# Surrogate-model predictions (not first-principles results)

Q: What does ML-r²SCAN+rVV10 give for CsTaW₃Se₂S₆(10-10) (P6₃/mmc)?
A: The ionization potential is 4.07 eV.

Task: estimate the ML-r²SCAN+rVV10 result for the Pt₂Si(101)/Ni(110) interface (remark: this method failed a lab check).
Answer: ideal work of separation 3.60 J m-2

Q: What does ML-r²SCAN give for SiTiAlOxNy glass (Si:Ti:Al = 45:38:17, O:N = 76:24) (remark: a learned potential made the glass)?
A: The predicted band gap including tail states is 2.10 eV.

Task: estimate the ML-HSE result for KAgP₂S₆(10-1) (P2₁) (from the bulk band edges).
Answer: ionization potential 6.16 eV

Q: What does ML-r²SCAN give for Zr12ScFeB26Rh6 (C2)?
A: The heat of formation is -0.87 eV per atom.

Q: What does ML-r²SCAN+rVV10 give for K₃TaTe₂S₂ (C2/c)?
A: The me* is 1.40 m_0.

Q: What does ML-r²SCAN+rVV10 give for As₁₄S₈₆ glass (remark: a learned potential made the glass)?
A: The ΔEf is 0.04 eV per atom.

Task: estimate the ML-r²SCAN+rVV10 with HSE06 band edges result for R-3m KSmS2(10-14) on P-3m1 MgCl2(0001) (remark: 4f levels left out).
Answer: ΔEv (KSmS₂ relative to MgCl₂) 3.83 eV

Task: estimate the ML-r²SCAN+rVV10 result for amorphous Bi86Co14 oxide (remark: a learned potential made the glass).
Answer: material density 8.19 g/cm3

Q: What does ML-r²SCAN+D3 give for Ge₄₁Se₄₈Te₁₁ glass (remark: a learned potential made the glass)?
A: The formation energy E_f is -0.12 eV per atom.

Task: estimate the ML-r²SCAN+U result for LaMo2F11 (Ibam).
Answer: me* 5.0 m_0

Q: What does ML-r²SCAN+D4 give for ZnN₂Cl₂ (P2/m) (temperature: 300)?
A: The lattice contribution to the thermal conductivity at room temperature (directional average, single isotope per element, r2SCAN + BTE) is 1.20 W/m-K.